Values estimated by a neural network for known or invented materials (not simulated directly):

[ML-HSE06] amorphous Si₀.₇₇Al₀.₂₃O₁.₈₉ (remark: a learned potential made the glass): estimated gap with tail states = 6.05 eV
[ML-HSE06] amorphous silicon titanium oxynitride (Si₀.₅₆Ti₀.₄₄O₁.₁₂₈N₀.₅₈₁) (remark: a learned potential made the glass): estimated gap with tail states = 2.93 eV
[ML-r2SCAN] amorphous La₀.₃₈Mg₀.₂₉Ta₀.₁₉Si₀.₁₄O₁.₆₁ (remark: a learned potential made the glass): estimated gap with tail states = 4.15 eV
[ML-r2SCAN] amorphous Si₀.₈₃Sc₀.₁₇O₁.₉₂ (remark: a learned potential made the glass): estimated gap with tail states = 4.55 eV
[ML-HSE06] amorphous Al65Co23Mg12 oxide (remark: a learned potential made the glass): estimated gap with tail states = 4.48 eV
[ML-r²SCAN+D3] amorphous Ge12Si7S81 (remark: a learned potential made the glass): estimated gap without tail states = 2.50 eV
[ML-HSE06] a-(Al₂O₃)₀.₃₆(SiO₂)₀.₅₂₉(Y₂O₃)₀.₁₁ (remark: a learned potential made the glass): estimated gap with tail states = 5.60 eV
[ML-r²SCAN+D3] amorphous Se₀.₅₅Si₀.₃₇Te₀.₀₈ (remark: a learned potential made the glass): estimated gap without tail states = 2.18 eV
[ML-HSE06] amorphous germanium aluminum oxynitride (Ge₀.₉₆Al₀.₀₄O₁.₈₀₇N₀.₁₁₅) (remark: a learned potential made the glass): estimated gap with tail states = 4.21 eV
[ML-r²SCAN+D3] amorphous Te₀.₇₃Sb₀.₂₇ (remark: a learned potential made the glass): estimated gap without tail states = 0.85 eV
[ML-r²SCAN+D3] amorphous Ga35Si11S39Se15 (remark: a learned potential made the glass): estimated gap without tail states = 2.26 eV
[ML-r²SCAN+D3] amorphous As21Si7S72 (remark: a learned potential made the glass): estimated gap without tail states = 2.31 eV